formula, space group, method, estimated E_gap [eV]
Mn₂Fe₂Co₂Pd₅, P-62m, ML-r²SCAN, 0.00
PbGe₂I₆, P-31m, ML-r2SCAN+rVV10, 2.28